Estimates for ideal, clean interfaces

| compound | functional | remark | work of separation (WoS) [J m⁻²] |
|---|---|---|---|
| SrNbO₃ (010) (Pnma)/BaWO₄ (001) (I4₁/a) | surrogate r2SCAN+rVV10 | this method failed a lab check: work of separation | 1.56 |
| Cu₂GeS₃ (010) (Cc)/Ba₃SiO₅ (112) (I4/mcm) | surrogate r2SCAN+rVV10 | - | 0.8 |
| R32 Ni3Se2(10-11) on Pm-3m Ti3AlC(100) | surrogate r2SCAN+rVV10 | - | 3.13 |
| Bi₂Ru₂O₇ (111) (Fd3̄m)/LaH₂ (111) (Fm3̄m) | surrogate r2SCAN+rVV10 | - | 4.1 |